Sn(100) on Si3N4(0001) (α-silicon nitride structure) | ML-r2SCAN+rVV10 (remark: this method failed a lab check) | W_sep: 0.92 J m⁻²
Sr4Rh3C5(10-1) surface (C2/m, no. 12) | ML-r2SCAN | WF: 2.69 eV
Co2CuPt2Se2S3 (Pm, no. 6) | ML-HSE06 | estimated band gap: 0.00 eV
HgGa4As4Se (Imm2), As on Hg's site | ML-HSE06 (remark: further charges may be stable) | (+/0) thermodynamic transition level above the valence band edge: 0.83 eV
TlLuTe2 (R-3m), (11-20) surface | ML-r2SCAN+rVV10 | ionization potential (IP): 4.61 eV
Li4AlCr3O8 (P2/c, no. 13) | ML-r2SCAN+U | G: 101 GPa
AlNbO4(20-1) on cubic ZnS(110) | ML-r2SCAN+rVV10 with HSE06 band edges | valence band offset of AlNbO4 with respect to ZnS: -1.04 eV
SnGeO3 (C2/c, no. 15) | ML-HSE06 | estimated band gap: 2.65 eV
Al0.8125Ga0.1875As0.5Sb0.5/MgS0.25Se0.6875Te0.0625, (001) orientation, at the in-plane lattice constant of CdS | ML-HSE06 with spin–orbit coupling (remark: this method failed a lab check) | conduction band offset of MgS0.25Se0.6875Te0.0625 with respect to Al0.8125Ga0.1875As0.5Sb0.5: -0.15 eV
amorphous Al0.61Si0.3Ti0.09O1.7 | ML-r2SCAN (remark: a learned potential made the glass) | formation energy per atom (ΔEf): -3.06 eV per atom
PdCo4S12 (Im-3, no. 204) | ML-r2SCAN | plasma energy ħω_p: 2.17 eV
CaZr0.5Sn0.5O3/PbHf0.75Ti0.25O3 on Sr0.5Pb0.5Zr0.25Ge0.75O3(001) | an ML model of a dielectric-dependent hybrid with spin–orbit coupling (remark: this method failed a lab check) | conduction band offset of PbHf0.75Ti0.25O3 with respect to CaZr0.5Sn0.5O3: -2.07 eV
MgHg2Te3 (Cc), interstitial H | an ML model of the study of a defect (r2SCAN+rVV10, against HSE06's band edges) (remark: further charges may be stable) | defect formation energy (DFE) with EF at the center of the band gap, under defect-favoring growth conditions: 1.47 eV
Sc2Rh3Al (P4/mmm, no. 123) | ML-r2SCAN | formation enthalpy: -1.11 eV per atom
Zn2O(SO4) (C2/m) | ML-r2SCAN and HSE06 | static dielectric constant κ: 9.1
amorphous La0.41Ga0.34Se0.25 | ML-r2SCAN+rVV10 (remark: a learned potential made the glass) | formation energy per atom (E_form): -1.13 eV per atom